Values estimated by a neural network.

Crystal & Space group & Case & Method & Heat of solution ΔH$_{sol}$ from the pure element [eV] \\
\hline
In & I4/mmm & dilute solid solution of lithium & ML-DFT-r2SCAN & -0.3 \\
Rh & P6$_{3}$/mmc & dilute solid solution of germanium & ML-DFT-r2SCAN & -0.8 \\